# Predictions of a model fitted to DFT

ML-HSE06 run on Al4Cr2O9 (P-3c1), (10-11) slab, from the bulk band edges finished: ionisation energy = 7.91 eV
ML-r2SCAN run on V3Si/ZnSe(001) contact finished: interface energy = 0.94 J/m^2
ML-r2SCAN run on ErH2 on AlP(001) finished: interface energy = 0.14 J/m^2
ML-r2SCAN run on Mn2NiPtSb2 (R3m) finished: ħω_p = 4.97 eV